{"compound": "Ba-Pt-In compound Ba6Pt2In", "space_group": "C2/m", "method": "ML-r2SCAN", "K0 [GPa]": 15.1}
{"compound": "Ag2ZnSiTe4", "space_group": "Pc", "method": "ML-r²SCAN+rVV10", "K0 [GPa]": 48.4}
{"compound": "Ti-Cr-Re-Al compound TiCrReAl", "space_group": "F-43m", "method": "ML-r2SCAN", "K0 [GPa]": 179}
{"compound": "ZnIrTeO6", "space_group": "P312", "method": "ML-r2SCAN", "K0 [GPa]": 149}